Learned estimates of DFT results for known or invented materials.

ML-DFT-r2SCAN run on SrSiMoO6 (space group P312) finished: birefringence = 0.31
ML-DFT-r2SCAN run on CaRaGe2S6 (space group C2/c) finished: electron DOS effective mass = 1.0 m_e
ML-DFT-r2SCAN run on Sr4Ca3Mg30Al6Cu (space group Fmmm) finished: plasmonic FOM (−Re ε/Im ε) at 633 nm = 1.1
ML-DFT-r2SCAN run on YIr6Ge3Si (space group P-6m2) finished: wavelength of the reflectance dip = 553 nm